Estimated by a model fitted to DFT

formula & method & interface separation energy [J m-2] \\
\hline
SrZrO$_{3}$ (010) [Pnma]/Ba$_{2}$ZrO$_{4}$ (001) [I4/mmm] & surrogate r²SCAN+rVV10 & 2.7 \\
Na$_{2}$PtO$_{2}$ (010) [Immm]/SnSe (010) [Cmcm] & surrogate r²SCAN+rVV10 & 0.6 \\